These calculated values have been blurred a little, so none is exact.

Note on In0.375Ga0.625P/GaAs on GaAs(001): conduction band offset (second layer relative to the first layer) with approximate HSE06 with spin–orbit coupling is about -0.2 eV.
The approximate r2SCAN+rVV10 with HSE06 band edges number for the conduction band offset (film relative to the substrate) of Fm-3m PbSe(100) on Fm-3m TbN(100) (remark: 4f levels left out) is -0.99 eV.
The monovacancy formation energy that approximate r²SCAN assigns to V_Ni-mediated Mg_Ni diffusion in fcc nickel (Fm-3m) is about 1.8 eV.
The dopant segregation energy referenced to the bulk obtained with approximate r2SCAN (Ansatz, unrelaxed) for B substituting for Si in plane 3 (site 1, 4 Si neighbors) at the a-Ti0.50Si0.50/Si interface, wide sample 1 is -0.93 eV.
